a-AlO0.6N0.6–ML MoSe2 interface / ML-r2SCAN with hybrid band edges (remark: a learned potential made the glass; this method failed a lab check) / electron barrier: 1.4 eV
amorphous SiO2 on InGaAs2 / ML-r2SCAN with hybrid band edges, after melting in r2SCAN (remark: this method failed a lab check) / electron barrier: 4.6 eV
a-Al0.6Si0.4O0.38N0.88–4H-SiC interface / ML-r2SCAN with hybrid band edges (remark: a learned potential made the glass; this method failed a lab check) / electron barrier: 1.0 eV
amorphous Lu1O1.29N0.14 on monolayer WS2 / ML-r2SCAN with hybrid band edges (remark: a learned potential made the glass; this method failed a lab check) / electron barrier: 2.7 eV
a-Sn0.6Hf0.4O2–GaN interface / ML-r2SCAN with hybrid band edges (remark: a learned potential made the glass; this method failed a lab check) / electron barrier: -0.3 eV
a-Hf0.6Y0.4O1.8–ML WS2 interface / ML-r2SCAN with hybrid band edges (remark: a learned potential made the glass; this method failed a lab check) / electron barrier: 2.5 eV
a-La0.8Al0.2O1.29N0.14–GaN interface / ML-r2SCAN with hybrid band edges (remark: a learned potential made the glass; this method failed a lab check) / electron barrier: 1.5 eV
a-Ga0.6Ti0.4O1.7–InP interface / ML-r2SCAN with hybrid band edges (remark: a learned potential made the glass; this method failed a lab check) / electron barrier: 1.6 eV
amorphous Tm1O0.33N0.78 on Si / ML-r2SCAN with hybrid band edges, after melting in r2SCAN (remark: this method failed a lab check; 4f levels left out) / electron barrier: 0.7 eV
a-Si3N4–InAs interface / ML-r2SCAN with hybrid band edges (remark: a learned potential made the glass; this method failed a lab check) / electron barrier: 3.2 eV
a-Ta0.7Mg0.3O2.05–Ge interface / ML-r2SCAN with hybrid band edges (remark: a learned potential made the glass; this method failed a lab check) / electron barrier: 2.1 eV
amorphous Ti0.9Zr0.1O2 on 4H-SiC / ML-r2SCAN with hybrid band edges (remark: a learned potential made the glass; this method failed a lab check) / electron barrier: -0.4 eV
a-Zn0.7Ti0.3O1.11As0.12–ML MoTe2 interface / ML-r2SCAN with hybrid band edges (remark: a learned potential made the glass; this method failed a lab check) / electron barrier: 1.0 eV
a-Hf0.6Sc0.4O1.8–GaN interface / ML-r2SCAN with hybrid band edges (remark: a learned potential made the glass; this method failed a lab check) / electron barrier: 1.8 eV
a-Ta0.9Sm0.1O2.4–ML MoS2 interface / ML-r2SCAN with hybrid band edges (remark: a learned potential made the glass; this method failed a lab check; 4f levels left out) / electron barrier: 1.3 eV
a-Nb2Zr2O9–GaN interface / ML-r2SCAN with hybrid band edges (remark: a learned potential made the glass; this method failed a lab check) / electron barrier: 0.9 eV
amorphous Sm0.6Al0.4O1.5 on SiGe3 / ML-r2SCAN with hybrid band edges (remark: a learned potential made the glass; this method failed a lab check; 4f levels left out) / electron barrier: 2.5 eV
a-Ga0.8B0.2O1.5–4H-SiC interface / ML-r2SCAN with hybrid band edges (remark: a learned potential made the glass; this method failed a lab check) / electron barrier: -0.5 eV
amorphous Si0.6Ho0.4O1.8 on 3C-SiC / ML-r2SCAN with hybrid band edges (remark: a learned potential made the glass; this method failed a lab check; 4f levels left out) / electron barrier: 3.2 eV
a-B0.6Mg0.4O1.3–ML WS2 interface / ML-r2SCAN with hybrid band edges (remark: a learned potential made the glass; this method failed a lab check) / electron barrier: 3.0 eV
a-Ga0.8Nb0.2O1.7–GaN interface / ML-r2SCAN with hybrid band edges (remark: a learned potential made the glass; this method failed a lab check) / electron barrier: 1.0 eV
amorphous Si0.8Sc0.2O1.63N0.18 on Si / ML-r2SCAN with hybrid band edges (remark: a learned potential made the glass; this method failed a lab check) / electron barrier: 2.5 eV
a-Si0.8Ta0.2O2.1–Si interface / ML-r2SCAN with hybrid band edges (remark: a learned potential made the glass; this method failed a lab check) / electron barrier: 1.9 eV
amorphous Sr0.8Zr0.2O1.2 on 3C-SiC / ML-r2SCAN with hybrid band edges (remark: a learned potential made the glass; this method failed a lab check) / electron barrier: 2.3 eV
a-Sc0.6Si0.4O1.03N0.44–Si interface / ML-r2SCAN with hybrid band edges (remark: a learned potential made the glass; this method failed a lab check) / electron barrier: 1.6 eV
a-Zr0.8Ge0.2O1.8–4H-SiC interface / ML-r2SCAN with hybrid band edges (remark: a learned potential made the glass; this method failed a lab check) / electron barrier: 0.5 eV
a-Al0.6Er0.4O1.5–GaN interface / ML-r2SCAN with hybrid band edges (remark: a learned potential made the glass; this method failed a lab check; 4f levels left out) / electron barrier: 2.0 eV
a-TiO0.91Ge0.39–4H-SiC interface / ML-r2SCAN with hybrid band edges (remark: a learned potential made the glass; this method failed a lab check) / electron barrier: -0.3 eV
a-Zr0.9Zn0.1O1.9–Si interface / ML-r2SCAN with hybrid band edges (remark: a learned potential made the glass; this method failed a lab check) / electron barrier: 1.1 eV
a-Nd2O3–ML WSe2 interface / ML-r2SCAN with hybrid band edges (remark: a learned potential made the glass; this method failed a lab check; 4f levels left out) / electron barrier: 2.7 eV
a-Nb0.8Ga0.2O2.3–GaN interface / ML-r2SCAN with hybrid band edges (remark: a learned potential made the glass; this method failed a lab check) / electron barrier: 0.9 eV
amorphous Ga0.8In0.2O1.5 on 4H-SiC / ML-r2SCAN with hybrid band edges (remark: a learned potential made the glass; this method failed a lab check) / electron barrier: -1.6 eV